Neural-network predictions for possibly hypothetical materials (not calculations)

formula  symmetry  system  functional  ΔE for site exchange of a nearby atom pair [eV]
orthorhombic ScHf6Co2  Immm  scandium–hafnium anti-site defect pair, charge: 0  ML-r²SCAN  -0.1